Surrogate-model predictions

Within surrogate r2SCAN+rVV10, a film of Dy(10-11) on Mg(0001) is found to have a work of separation of 1.67 J/m².